Estimated by a model fitted to DFT

Q: What does ML-predicted HSE06 hybrid DFT give for a $\mathrm{F_{Ge}}$-$\mathrm{Sn_{Ge}}$ pair in diamond-cubic germanium (remark: shallow levels aren't counted)?
A: The transition level ε(1-/0) measured from the VBM is 0.54 eV.

Task: estimate the ML-HSE06 hybrid DFT result for a $\mathrm{Hf_{Zr}}$-$\mathrm{Y_{Zr}}$ pair in zircon (ZrSiO$_{4}$) (remark: shallow levels aren't counted).
Answer: transition level ε(2-/1-) measured from the VBM 6.39 eV